# Properties predicted by machine learning for possibly hypothetical materials

V-terminated A15-structured V3Si(111)–Al(111) interface
functional: ML-r2SCAN+rVV10
remark: this method failed a lab check
work of separation: 3.34 J/m2

rock salt-structured KBr(110)–CuZn(110) interface
functional: ML-r2SCAN+rVV10
remark: this method failed a lab check
work of separation: 0.36 J/m2

anti-rutile-structured Ti2N(101)–Ir(111) interface
functional: ML-r2SCAN+rVV10
remark: this method failed a lab check
work of separation: 4.34 J/m2

CrB-structured VB(101)–Au(001) interface
functional: ML-r2SCAN+rVV10
remark: this method failed a lab check
work of separation: 2.95 J/m2

rutile-structured IrO2(101)–Cd(0001) interface
functional: ML-r2SCAN+rVV10
remark: this method failed a lab check
work of separation: 1.67 J/m2

TiSi2(111) (C54 type)–NiAl(110) interface
functional: ML-r2SCAN+rVV10
remark: this method failed a lab check
work of separation: 2.50 J/m2

CrB-structured TaB(101)–CuPd(110) interface
functional: ML-r2SCAN+rVV10
remark: this method failed a lab check
work of separation: 3.94 J/m2

W(110) on RuB2(110) (ruthenium diboride structure)
functional: ML-r2SCAN+rVV10
remark: this method failed a lab check
work of separation: 5.14 J/m2

RuAl(110) on CeO2(111) (fluorite structure)
functional: ML-r2SCAN+rVV10
remark: this method failed a lab check
work of separation: 1.90 J/m2

B-type pentoxide-structured Nb2O5(100)–CuPd(110) interface
functional: ML-r2SCAN+rVV10
remark: this method failed a lab check
work of separation: 1.05 J/m2

Ta-terminated aluminium diboride-structured TaB2(0001)–Rh(111) interface
functional: ML-r2SCAN+rVV10
remark: this method failed a lab check
work of separation: 6.32 J/m2

Ru(0001) on SiO2(0001) (quartz structure)
functional: ML-r2SCAN+rVV10
remark: this method failed a lab check
work of separation: 0.37 J/m2